At the ML-r²SCAN+rVV10 level, I41/amd Sn(101) on Fm-3m CaO(100) (remark: this method failed a lab check) shows a work of separation of 0.62 J/m².

At the ML-r2SCAN meta-GGA level, Pb2ZnTaO6 [Fm-3m] shows an estimated band gap of 0.00 eV.

At the ML-HSE06 hybrid DFT level, ScTaFe₂Sb₂ [I-42d] shows an estimated band gap of 1.14 eV.

According to ML-HSE06 hybrid DFT, Ti₃MnF₁₂ [P2/c] has an electronic permittivity of 2.49.

According to ML-HSE06 hybrid DFT, InPtSe₃ [P-31m] has an estimated band gap of 0.19 eV.

According to ML-r²SCAN+rVV10, Na₂NbSe₂ [R3m] has a formation energy of -0.96 eV per atom.

At the ML-r²SCAN+rVV10 level, AgScSnSe₃ [Pnma] shows a formation energy of -0.96 eV per atom.

According to ML-r²SCAN+rVV10, a film of Pt(111) on CrB-structured NbB(010) (remark: this method failed a lab check) has a work of separation of 5.31 J/m².

According to ML-r2SCAN meta-GGA, crystalline Y₃AlC₄ on top of a-Al₂O₃ (remark: a learned potential made the glass; this method failed a lab check) has an effective work function of 3.43 eV.

According to ML-r²SCAN+rVV10, amorphous Y-Zr-O (cation ratio Y:Zr = 74:26) (remark: a learned potential made the glass) has a formation energy of -3.77 eV/atom.

At the ML-r2SCAN meta-GGA level, Y as a dilute alloying solute in fcc Pt shows a heat of solution from its element of -3.85 eV.

At the ML-r²SCAN+rVV10 level, ZnAl₂GeSe₆ [P-31m] shows a shear modulus of 19.5 GPa.

At the ML-r2SCAN meta-GGA level, AlGaN₂(0001) contacted by ScRh₃ shows an interface energy of 0.88 J/m².

At the ML-r²SCAN+rVV10 with HSE06 band edges level, a substitutional F impurity at the S site (F(S)) in SiSeS [C2/m] (remark: further charges may be stable) shows a transition level above valence band (+1/0) of 1.27 eV.

According to ML-r2SCAN meta-GGA, Sr₂Ru₂Zn [Immm] has a plasma frequency of 4.32 eV.

According to ML-r²SCAN with HSE06's shift, amorphous Mg-Hf-Ca-Zr-O (cation ratio Mg:Hf:Ca:Zr = 46:34:11:9) (remark: a learned potential made the glass; this method failed a lab check) has an estimated Tauc gap of 5.47 eV.